ML-DD-RSH-CAM gives Al on Si's site in Cu2SiSe3 in Cc (remark: further charges may be stable) a donor level (0/+) above Ev of 0.01 eV.
ML-HSE predicts that a Br_F center in beta-AlF3 (remark: further charges may be stable) has a donor level (0/+) above Ev of 2.47 eV.
ML-r2SCAN with HSE06 band edges predicts that a Rh_Al center in LaAlAs2C3 in P-1 (remark: further charges may be stable) has a donor level (0/+) above Ev of 0.24 eV.
ML-r2SCAN with HSE06 band edges gives an O_i center in SrBe4O5 in P21/c (remark: further charges may be stable) a donor level (0/+) above Ev of 0.71 eV.
ML-HSE predicts that an Al_Mg center in BaMgPF in P4/nmm (remark: further charges may be stable) has a donor level (0/+) above Ev of 2.32 eV.
ML-HSE gives a Pr_Ba center in BaMo4O8(PO4)2 in I-42m (remark: further charges may be stable; 4f levels left out) a donor level (0/+) above Ev of 1.91 eV.
ML-r2SCAN+rVV10 with HSE06 band edges gives a Nb_Hf center in HfTe2O8 in C2/m (remark: further charges may be stable) a donor level (0/+) above Ev of 2.87 eV.
ML-r2SCAN with HSE06 band edges predicts that a H_i center in SrMoN3 in P1 (remark: further charges may be stable) has a donor level (0/+) above Ev of 1.39 eV.
ML-r2SCAN with HSE06 band edges gives a Ti_i center in TiS7O16 in Immm (remark: further charges may be stable) a donor level (0/+) above Ev of 2.45 eV.
ML-DD-RSH-CAM predicts that a Sn_Cd center in Zn2Cd3Se5 in I-4m2 (remark: further charges may be stable) has a donor level (0/+) above Ev of 1.85 eV.
ML-r2SCAN+rVV10 with HSE06 band edges predicts that a Si_Ga center in Ag2InGaTe4 in I-4 (remark: further charges may be stable) has a donor level (0/+) above Ev of 1.12 eV.
ML-r2SCAN with HSE06 band edges predicts that an O_i center in MgGeO3 in C2/c (remark: further charges may be stable) has a donor level (0/+) above Ev of 0.84 eV.